Estimated by a model fitted to DFT

bromellite (BeO), silicon-calcium pair (Si_Be–Ca_Be); estimated hybrid DFT (HSE06) (remark: shallow levels aren't counted); charge-state transition level (0/2+) referenced to the VBM 6.24 eV
ZnTe, nickel-nitrogen pair (Ni_i–N_i); ML-hybrid DFT (HSE06) (remark: shallow levels aren't counted); charge-state transition level (0/+) referenced to the VBM 0.6 eV
Ge, platinum-boron pair (Pt_Ge–B_Ge); estimated hybrid DFT (HSE06) (remark: shallow levels aren't counted); charge-state transition level (2−/−) referenced to the VBM 0.72 eV
β-Si3N4 in P6_3/m, No. 176, selenium-carbon pair (Se_N–C_Si); ML-predicted hybrid DFT (HSE06) (remark: shallow levels aren't counted); charge-state transition level (3−/−) referenced to the VBM 4.84 eV
cubic Y2O3 in Ia-3, C on O's site next to a vacancy of Y; ML-predicted hybrid DFT (HSE06) (remark: shallow levels aren't counted); charge-state transition level (3+/5+) referenced to the VBM 1.56 eV
rutile SnO2, potassium-lutetium pair (K_i–Lu_Sn); estimated hybrid DFT (HSE06) (remark: shallow levels aren't counted); charge-state transition level (0/+) referenced to the VBM 0.38 eV
GaAs, oxygen-cadmium pair (O_As–Cd_Ga); surrogate hybrid DFT (HSE06) (remark: shallow levels aren't counted); charge-state transition level (2−/0) referenced to the VBM 1.32 eV
wurtzite GaN in P63mc, C on Ga's site next to N on Ga's site; surrogate hybrid DFT (HSE06) (remark: shallow levels aren't counted); charge-state transition level (2−/−) referenced to the VBM 3.19 eV
quartz-type GeO2, zirconium-boron pair (Zr_Ge–B_Ge); ML-estimated hybrid DFT (HSE06) (remark: shallow levels aren't counted); charge-state transition level (−/0) referenced to the VBM 1.83 eV
antiferrodistortive TiSrO3, vacancy-tungsten pair (V_Ti–W_Ti); ML-estimated hybrid DFT (HSE06) (remark: shallow levels aren't counted); charge-state transition level (3−/2−) referenced to the VBM 3.22 eV
zinc-blende SiC, germanium-gallium pair (Ge_Si–Ga_C); ML-estimated hybrid DFT (HSE06) (remark: shallow levels aren't counted); charge-state transition level (+/2+) referenced to the VBM 0.18 eV
beta-Ga2O3, sodium-arsenic pair (Na_Ga–As_Ga); surrogate hybrid DFT (HSE06) (remark: shallow levels aren't counted); charge-state transition level (2−/0) referenced to the VBM 3.71 eV
MgO, copper-phosphorus pair (Cu_i–P_Mg); estimated hybrid DFT (HSE06) (remark: shallow levels aren't counted); charge-state transition level (2−/−) referenced to the VBM 5.78 eV
h-BN in P63/mmc, B-site Zn complexed with N-site O; ML-hybrid DFT (HSE06) (remark: shallow levels aren't counted); charge-state transition level (0/+) referenced to the VBM 0.38 eV
zinc-blende SiGe in F-43m, No. 216, iron-arsenic pair (Fe_i–As_Ge), an ordered alloy; ML-hybrid DFT (HSE06) (remark: shallow levels aren't counted); charge-state transition level (0/+) referenced to the VBM 1.05 eV
zircon-type ZrSiO4, zinc-aluminum pair (Zn_Zr–Al_Zr); ML-predicted hybrid DFT (HSE06) (remark: shallow levels aren't counted); charge-state transition level (3−/2−) referenced to the VBM 1.78 eV
AlN, nitrogen-manganese pair (N_i–Mn_Al); estimated hybrid DFT (HSE06) (remark: shallow levels aren't counted); charge-state transition level (2−/−) referenced to the VBM 3.85 eV
HfO2 in Pca21, B on Hf's site next to Te on O's site; ML-predicted hybrid DFT (HSE06) (remark: shallow levels aren't counted); charge-state transition level (5+/7+) referenced to the VBM 0.53 eV
ZnO, hydrogen-antimony pair (H_i–Sb_Zn); estimated hybrid DFT (HSE06) (remark: shallow levels aren't counted); charge-state transition level (0/+) referenced to the VBM 2.4 eV
ZrHfO4 in Pc, No. 7, vacancy-strontium pair (V_Hf–Sr_Hf), an ordered alloy; ML-hybrid DFT (HSE06) (remark: shallow levels aren't counted); charge-state transition level (2−/0) referenced to the VBM 1.5 eV
rhombohedral AlLaO3 in R-3c, No. 167, vacancy-rhenium pair (V_La–Re_La); surrogate hybrid DFT (HSE06) (remark: shallow levels aren't counted); charge-state transition level (−/0) referenced to the VBM 2.13 eV
cubic ZnS, tungsten-magnesium pair (W_Zn–Mg_Zn); estimated hybrid DFT (HSE06) (remark: shallow levels aren't counted); charge-state transition level (−/0) referenced to the VBM 3.05 eV
rutile (TiO2), copper-aluminum pair (Cu_i–Al_Ti); surrogate hybrid DFT (HSE06) (remark: shallow levels aren't counted); charge-state transition level (+/2+) referenced to the VBM 0.41 eV
CdTe, tin-beryllium pair (Sn_Cd–Be_Cd); ML-estimated hybrid DFT (HSE06) (remark: shallow levels aren't counted); charge-state transition level (0/2+) referenced to the VBM 0.88 eV
ZnGaInO4 in P2/m, No. 10, strontium-calcium pair (Sr_In–Ca_In), an ordered alloy; ML-estimated hybrid DFT (HSE06) (remark: shallow levels aren't counted); charge-state transition level (0/+) referenced to the VBM 0.38 eV
cubic BAs in F-43m, N on As's site next to N on As's site; ML-hybrid DFT (HSE06) (remark: shallow levels aren't counted); charge-state transition level (2−/−) referenced to the VBM 1.69 eV
cubic CeO2, tantalum-phosphorus pair (Ta_Ce–P_O); surrogate hybrid DFT (HSE06) (remark: shallow levels aren't counted); charge-state transition level (4+/6+) referenced to the VBM 1.53 eV
diamond cubic Si in Fd-3m, C on Si's site next to P on Si's site; surrogate hybrid DFT (HSE06) (remark: shallow levels aren't counted); charge-state transition level (0/+) referenced to the VBM 0.66 eV
α-Al2O3, nitrogen-beryllium pair (N_i–Be_Al); ML-hybrid DFT (HSE06) (remark: shallow levels aren't counted); charge-state transition level (+/2+) referenced to the VBM 1.18 eV
2H-WS2 in P6_3/mmc, No. 194, silicon-beryllium pair (Si_W–Be_W); surrogate hybrid DFT (HSE06) (remark: shallow levels aren't counted); charge-state transition level (3−/2−) referenced to the VBM 1.3 eV
sinoite (Si2N2O), iron-vacancy pair (Fe_i–V_N); ML-predicted hybrid DFT (HSE06) (remark: shallow levels aren't counted); charge-state transition level (2−/−) referenced to the VBM 6.13 eV
cubic Sc2O3 in Ia-3, Al on Sc's site next to interstitial C; estimated hybrid DFT (HSE06) (remark: shallow levels aren't counted); charge-state transition level (−/0) referenced to the VBM 4.11 eV